Mn6Zn3AsRh2 (Pnma) by ML-r2SCAN meta-GGA => mean sound velocity vm 2.94 km s⁻¹
HfTiGa4GeO12 (P2_13) by ML-r2SCAN meta-GGA => mean sound velocity vm 4.08 km s⁻¹
Cu2Ge3O8 (C2/m) by ML-r²SCAN+U => mean sound velocity vm 4.03 km s⁻¹
CaGe3Br8 (R-3m) by ML-r²SCAN+rVV10 => mean sound velocity vm 1.71 km s⁻¹